Machine-learning estimates, not calculations

We ran ML-r²SCAN+rVV10 on WO₃ (001) (P4/nmm) covered by W₂B (001) (I4/mcm) (remark: this method failed a lab check: work of separation) and found that its work of separation is 1.99 J/m^2.
We ran ML-r²SCAN+rVV10 on SrTiO₃ (100) (Pm3̄m) covered by AlNbO₄ (001) (C2/m) and found that its work of separation is 1.93 J/m^2.